Machine-learning estimates, not calculations

Within ML-estimated r2SCAN+rVV10, the cubic barium zirconate (100)/rhombohedral RbDyS₂ (0001) interface is found to have a work per unit area to separate the interface into two free surfaces of 0.38 J/m2.

Within ML-estimated r2SCAN+rVV10, the hexagonal niobium diboride (0001)/rutile iridium oxide (110) interface is found to have a work per unit area to separate the interface into two free surfaces of 4.99 J/m2.

Within ML-estimated r2SCAN+rVV10, I4/mmm In(110) on P63/mmc Zr(10-11) is found to have a work per unit area to separate the interface into two free surfaces of 2.72 J/m2.

Within ML-estimated r2SCAN+rVV10, the Cu₃Au (111)/ditantalum silicide (112) (CuAl2 type) interface (remark: this method has passed no lab check, and failed one on pairs that react) is found to have a reversible work per unit area to separate the interface into two free surfaces of 3.24 J/m2.

the hexagonal cadmium (10-10)/tetragonal molybdenum dioxide (100) interface was studied in ML-estimated r2SCAN+rVV10, where its work per unit area to separate the interface into two free surfaces equals 0.8 J/m2.

Im-3m Cs(100) on P4/nmm LaOCl(001) was studied in ML-estimated r2SCAN+rVV10 (remark: this method failed a lab check: work of separation), where its work per unit area to separate the interface into two free surfaces equals 0.26 J/m2.

Within ML-estimated r2SCAN+rVV10, the orthorhombic chrome carbide (100)/cubic rubidium selenide (110) interface (remark: this method failed a lab check: work of separation) is found to have a work per unit area to separate the interface into two free surfaces of 1.28 J/m2.

Within ML-estimated r2SCAN+rVV10, the cubic titanium nitride (100)/enargite Cu₃AsS₄ (010) interface (remark: this method failed a lab check: work of separation) is found to have a work per unit area to separate the interface into two free surfaces of 1.13 J/m2.

Within ML-estimated r2SCAN+rVV10, Fm-3m ZrC(100) on I4/mcm W5Si3(110) is found to have a work per unit area to separate the interface into two free surfaces of 3.93 J/m2.

the cubic Ni₃Ge (100)/tetragonal dicobalt boride (110) interface was studied in ML-estimated r2SCAN+rVV10, where its work per unit area to separate the interface into two free surfaces equals 4.74 J/m2.

Within ML-estimated r2SCAN+rVV10, the cubic germanium (110)/antifluorite potassium telluride (111) interface is found to have a work per unit area to separate the interface into two free surfaces of 0.33 J/m2.

Sr(001) on IrSi(011) (MnP structure) was studied in ML-estimated r2SCAN+rVV10 (remark: this method has passed no lab check, and failed one on pairs that react), where its reversible work per unit area to separate the interface into two free surfaces equals 2.24 J/m2.

Within ML-estimated r2SCAN+rVV10, the antiperovskite Ti₃InN (110)/L21 Co₂FeAl (110) interface is found to have a work per unit area to separate the interface into two free surfaces of 4.59 J/m2.

the cubic iridium (110)/ε-Cu₁₅Si₄ (110) interface was studied in ML-estimated r2SCAN+rVV10, where its work per unit area to separate the interface into two free surfaces equals 4.78 J/m2.

the hexagonal InGaO₃ (11-20)/cubic strontium sulfide (100) interface was studied in ML-estimated r2SCAN+rVV10, where its work per unit area to separate the interface into two free surfaces equals 1.72 J/m2.

Within ML-estimated r2SCAN+rVV10, the hexagonal Y₅Ge₃ (0001)/tetragonal titanium aluminide (101) interface is found to have a work per unit area to separate the interface into two free surfaces of 2.3 J/m2.

the tantalum (110)/calcium titanate (001) (orthorhombic perovskite type) interface was studied in ML-estimated r2SCAN+rVV10 (remark: this method failed a lab check: a work of adhesion's change between two substrates), where its reversible work per unit area to separate the interface into two free surfaces equals 2.23 J/m2.

Within ML-estimated r2SCAN+rVV10, R-3m Ba3V2O8(01-12) on Pnma CaSnO3(100) is found to have a work per unit area to separate the interface into two free surfaces of 1.19 J/m2.

Within ML-estimated r2SCAN+rVV10, Pm-3m Ni3Ge(111) on Fm-3m NiSi2(111) is found to have a work per unit area to separate the interface into two free surfaces of 3.09 J/m2.

Within ML-estimated r2SCAN+rVV10, the hexagonal Sc₅Si₃ (0001)/orthorhombic AuSn₄ (001) interface is found to have a work per unit area to separate the interface into two free surfaces of 2.27 J/m2.

Within ML-estimated r2SCAN+rVV10, the fcc gold (110)/hexagonal CaIn₂P₂ (10-10) interface (remark: this method failed a lab check: work of separation) is found to have a work per unit area to separate the interface into two free surfaces of 1.26 J/m2.

the orthorhombic SRO (010)/CsCl-type thorium monotelluride (110) interface was studied in ML-estimated r2SCAN+rVV10, where its work per unit area to separate the interface into two free surfaces equals 4.52 J/m2.

Within ML-estimated r2SCAN+rVV10, the hexagonal BaAg₅ (10-10)/hexagonal indium nitride (10-10) interface (remark: this method failed a lab check: work of separation) is found to have a work per unit area to separate the interface into two free surfaces of 2.03 J/m2.

the tantalum (110)/iridium oxide (110) (rutile type) interface was studied in ML-estimated r2SCAN+rVV10 (remark: this method has passed no lab check, and failed one on pairs that react), where its reversible work per unit area to separate the interface into two free surfaces equals 4.99 J/m2.

the cubic tetrairon nitride (111)/rhombohedral NaScO₂ (0001) interface was studied in ML-estimated r2SCAN+rVV10 (remark: this method failed a lab check: work of separation), where its work per unit area to separate the interface into two free surfaces equals 0.59 J/m2.

Pm-3m TiIr3(111) on Im-3m Ta(100) was studied in ML-estimated r2SCAN+rVV10, where its work per unit area to separate the interface into two free surfaces equals 5.24 J/m2.

Pm-3m ZrRu(110) on Pn-3m SiC2N4(111) was studied in ML-estimated r2SCAN+rVV10 (remark: this method failed a lab check: work of separation), where its work per unit area to separate the interface into two free surfaces equals 1.98 J/m2.

Within ML-estimated r2SCAN+rVV10, the tetragonal Nb₄O₅ (101)/trigonal Ag₂BaS₂ (10-11) interface (remark: this method failed a lab check: work of separation) is found to have a work per unit area to separate the interface into two free surfaces of 1.7 J/m2.

Within ML-estimated r2SCAN+rVV10, the hexagonal molybdenum ditelluride (0001)/orthorhombic magnesium heptaboride (001) interface is found to have a work per unit area to separate the interface into two free surfaces of 0.46 J/m2.

Mo(110) on NiSi(011) (MnP structure) was studied in ML-estimated r2SCAN+rVV10 (remark: this method has passed no lab check, and failed one on pairs that react), where its reversible work per unit area to separate the interface into two free surfaces equals 4.01 J/m2.

Pm-3m CuAu3(110) on P-421c Pd4Se(100) was studied in ML-estimated r2SCAN+rVV10, where its work per unit area to separate the interface into two free surfaces equals 3.11 J/m2.

Within ML-estimated r2SCAN+rVV10, Ibam Na3AgO2(110) on Fm-3m CsF(100) is found to have a work per unit area to separate the interface into two free surfaces of 0.54 J/m2.